compound & space group & functional & plasma frequency ω$_p$ [eV] \\
\hline
GaRhTi$_6$ & Amm2 & ML-r2SCAN meta-GGA & 1.9 \\
FLa$_3$Sb$_2$ & Immm & ML-r2SCAN+rVV10 & 2.9 \\